Estimated by a model fitted to DFT

Formula, Method, Remark, Ideal work of separation [J m⁻²]
film of I41/a SrAu2O4 (110) on Amm2 BaTiO3 (010), estimated r²SCAN+rVV10, -, 1.46
film of Fm-3m Pd (100) on Pm-3m HoRh (111), estimated r²SCAN+rVV10, -, 3.88
film of Fm-3m Au (110) on Ia-3 Ho2O3 (110), estimated r²SCAN+rVV10, this method failed a lab check: work of separation, 1.18
film of Pnma HfSi (001) on Pm-3n Mo3Si (110), estimated r²SCAN+rVV10, -, 4.08
Fm-3m YB12(110) on Fm-3m Li2Te(110), estimated r²SCAN+rVV10, this method failed a lab check: work of separation, 1.03
Im-3m Fe(110) on R-3m KDyS2(10-14), estimated r²SCAN+rVV10, this method failed a lab check: work of separation, 1.6
film of R-3m CuAlO2 (11-20) on Pm-3m CsPbBr3 (110), estimated r²SCAN+rVV10, -, 0.63
film of C2/m Ni3Sn4 (001) on Fm-3m Mg2Sn (111), estimated r²SCAN+rVV10, this method failed a lab check: work of separation, 1.11
film of Cmcm LaRh (010) on R-3c InBO3 (10-14), estimated r²SCAN+rVV10, this method failed a lab check: work of separation, 1.47
film of P42/nmc ZrO2 (001) on Pnma CaSnO3 (010), estimated r²SCAN+rVV10, -, 1.84
film of I41/a BaMoO4 (112) on R-3c AlF3 (01-12), estimated r²SCAN+rVV10, -, 1.03
Pnma ZrGe(110) on Pm-3m HoRh(110), estimated r²SCAN+rVV10, -, 2.54
R-3m Ti8C5(01-12) on P-4m2 InGaAs2(001) [zincblende (100)], estimated r²SCAN+rVV10, this method failed a lab check: work of separation, 2.26
film of Pbcn FeAl3Si2 (110) on Immm CsO (011), estimated r²SCAN+rVV10, this method failed a lab check: work of separation, 0.46
film of I4/mmm WSi2 (001) on Pm-3m RbCaF3 (100), estimated r²SCAN+rVV10, this method failed a lab check: work of separation, 0.61
film of I4/mmm In (110) on P21/c TaON (100), estimated r²SCAN+rVV10, this method failed a lab check: work of separation, 0.72